Estimates, from a fitted model

For each compound: ML-estimated ion-clamped dielectric constant; ML-estimated E_g [electron volts]; ML-estimated thermal conductivity [W/(cm K)]; ML-estimated enthalpy of formation [eV atom⁻¹]
HgGa2Te4 = 9.9, 1.30, 0.013, -0.38
V4NbInO14 = 4.05, 2.41, 0.024, -2.36
K6InCl9 = 2.40, 5.28, 0.010, -2.08
Yb0.2Dy1.8Ti2O7 = 5.01, 3.43, 0.019, -3.64
S8SiV4 = 11.3, 0.47, 0.022, -1.07
F3LiNi = 2.18, 5.41, 0.043, -2.61
Pb0.1Sn0.9Te = 45.3, 0.15, 0.021, -0.31
Mg0.97Fe0.03O = 2.99, 5.21, 0.20, -3.06
Rb2TlF5 = 2.12, 4.85, 0.012, -2.47
Cs0.25Rb0.75Br (space group Fm-3m, #225) = 2.39, 6.82, 0.014, -2.03
LiGa0.8Al0.2Ge2Se6 = 6.2, 2.51, 0.011, -0.67
ZrPdNF5 = 2.80, 2.46, 0.020, -2.44
YFeSe3 = 10.5, 0.61, 0.016, -1.23
PbZr0.1Ti0.9O3 = 5.8, 3.71, 0.020, -2.54
TlH = 8.1, 2.05, 0.20, 0.23
ZnB2Se4 (space group Fd-3m, #227) = 6.8, 2.62, 0.060, -0.44